None of the values below was calculated or measured; each is a machine-learned estimate of what the named method would yield. Some random noise has been added.

ML-predicted r2SCAN | an interstitial H atom where amorphous Ga2O3 meets Si3Ge(001) (remark: an idealized interface; a learned potential made the glass) | bulk-to-interface transfer energy (dopant energy at the best interface site minus that in the semiconductor) | -1.24 eV
Turning to the C_i defect next to the Cl interstitial in diamond, the ML-predicted HSE06 binding energy (cost of moving the two defects far apart, all species neutral) amounts to about 3.47 eV.
What does ML-predicted r2SCAN give for the impurity-modified work of separation of an interface holding B at an areal density of 7.2 nm^-2 between Be(0001) and rock salt-type KBr(110) (remark: not checked against measurements)? about 0.0 J/m².
According to ML-predicted r2SCAN+rVV10, the work of separation (relaxed separated slabs minus the joined interface, per unit area, with the impurity on its preferred side) for Rh(111)/Li3PO4(110) (lithiophosphate structure) with 2.6 Cl atoms per square nanometre between film and substrate (remark: this method failed a lab check: a work of adhesion's change between two substrates) equals 0.38 J/m².
For the LaZn (relaxed from COD 9008827)/Si(001) heterointerface hosting interstitial B (remark: an idealized interface), the ML-predicted r2SCAN interface segregation energy (referenced to the dopant inside the semiconductor, negative if the best interface site attracts it) is -3.2 eV.
The work of separation after relaxation obtained with ML-predicted r2SCAN+rVV10 for Pb(001) in contact with Pd2Si(10-11) (Fe2P structure) across an interface containing C at a dose of 3.5e14 cm^-2 (remark: this method has passed no lab check, and failed one on pairs that react) is about 1.5 J/m2.
[ML-predicted HSE06] The binding energy (separated minus paired, all defects neutral) for interstitial Al and the F_i defect on neighbouring sites in SiGe is 1.8 eV.
The neutral-state binding energy obtained with ML-predicted HSE06 for a single Al atom replacing Zr and the Cr_i defect side by side in monoclinic ZrO2 is about 5.2 eV.
